Estimates, from a fitted model

Columns: ML-estimated highest optical mode frequency [wavenumbers]; ML-estimated Debye temperature Θ_D [kelvin]; ML-estimated volume per atom [Å^3]; ML-estimated heat of formation [eV atom⁻¹]; ML-estimated Vickers hardness [GPa]
La₂Li₀.₃₃Cu₀.₆₇O₄, 665 387 13.5 -3.05 7.2
Cs₃GaBi₂, 203 100 46 -0.51 0.91
Gd₃Ag₂, 133 157 27 -0.25 1.46
RbFC₂N₂, 2224 177 18.2 -0.60 1.29
NiO6PdTe (P-31c), 706 429 11.0 -0.97 8.4
Na2Zn3P4O14, 1198 417 12.4 -2.40 4.65
Cs₂RhC₂, 1856 168 29 -0.02 2.33
TiZn2CdF10, 643 361 12.5 -2.87 2.96
Fe₀.₁CuHg₀.₉, 212 178 15.9 0.06 2.32
LaAl₃(YO₃)₄, 804 571 12.4 -3.77 11.0
La₄Te₃, 149 180 33 -1.50 2.38
GaAs₀.₁₄P₀.₈₆, 380 424 21 -0.50 8.6
SmGa₃Cl₄O₁₂, 1007 284 15.2 -1.01 2.78
Ag₃O₁₂TlV₄, 941 281 13.9 -1.79 3.39
Ho₄SbInS₉, 369 268 22 -1.69 3.36
Pr₂MnCdO₆, 641 372 12.6 -2.77 7.9
Ba₂ScFeO₅, 724 401 15.5 -2.97 5.8
Rb₆CsPt₃Cl₁₉, 342 147 28 -1.48 0.97
Al₂O₉Rb₂V₂ (P1̄, #2), 1015 350 16.4 -2.78 4.61
Sr₃Zr₃B₆Ir₂O₂₂, 1282 447 11.7 -2.83 9.7
Zn₀.₆Sn₁.₄N₂, 673 443 13.4 -0.05 10.5
Bi₂Te₂O, 356 154 28 -0.51 1.17
Sr₂As₀.₁₄₅₅V₀.₈₂₄₅S₀.₈₉O₆, 1147 372 14.0 -2.69 4.96
Ni₀.₈₅V₁.₉₅Cr₀.₀₅Se₄, 301 272 17.9 -0.76 3.79